# ML estimates for materials that may not exist

Crystal & Symmetry & Functional & Result \\
\hline
Au$_{48}$Mn$_{3}$V & I4/mmm & ML-r2SCAN & plasma frequency 5.57 eV \\
Ba$_{2}$HfO$_{3}$RuSi & Imm2 & ML-r2SCAN & formation energy -2.44 eV/atom \\
AgIn$_{2}$Zn & R-3m & ML-r2SCAN & estimated band gap 0.00 eV \\
CrSi contact to Si (001), with interfacial C & - & ML-r2SCAN & interface energy 1.70 J/m² \\